Approximate values: calculated results with some random noise added.

Our approximate r2SCAN estimate of the Em (3D, upper bound) for interstitial Ni (Ni_i) diffusion in TaLiO3 (R3c, No. 161, rhombohedral, charge state +2, unpaired electrons: 2) is about 2.37 eV.
In this work, the conduction band offset of MgF2 with respect to MnO2 for P42/mnm MgF2(101) on P42/mnm MnO2(100) at the approximate r²SCAN+rVV10 with HSE06 band edges level is 4.77 eV.
Entry for Co3Mo on amorphous HfO2 (remark: a learned potential made the glass): approximate r2SCAN unrelaxed W_sep = about 2.00 J/m².
Checked the approximate HSE06 + SOC conduction band offset of In0.6875Al0.25Ga0.0625As with respect to In0.6875Al0.3125As0.625P0.375 for the In0.6875Al0.3125As0.625P0.375/In0.6875Al0.25Ga0.0625As heterojunction on InP(001) and got about -0.23 eV.
Using approximate HSE06, we find that the pairing energy (neutral defects, > 0 is attractive) for a missing Si atom complexed with an interstitial H atom in sinoite (Si2N2O) (remark: the host may rearrange around v_Si–H_i(0); v_Si–H_i(0) may not be converged; v_Si can rearrange into a lower defect) is about 4.71 eV.
The (2−/3−) CTL above the VBM obtained with approximate r2SCAN for an Al dopant on a Hf site complexed with a Ti dopant on a Hf site in ordered Hf0.5Zr0.5O2 (Pc, No. 7, long-range-ordered alloy) (remark: Al_Hf–Ti_Hf can rearrange into a lower defect) is about 4.18 eV.
The approximate r2SCAN data give the pairing energy ((Si_Sc–V_O)•• formed from Si_Sc• + V_O•, > 0 is attractive) for a Si dopant on a Sc site complexed with a missing O atom in C-type Sc2O3 as 0.42 eV.
The value we adopt for the approximate r2SCAN ΔE (substituting for As in GaAs atomic layer 2, relative to the main interface site) of nitrogen occupying the arsenic site at the boundary between the Al0.25Ga0.75As layer and the underlying GaAs(001) (impurity sheet density 1.56×10¹⁴ cm⁻²) is 0.34 eV.
The value we adopt for the approximate r2SCAN Ea for diffusion of Cu-vacancy-assisted migration of Cu-site Ru in Cu is 2.19 eV.
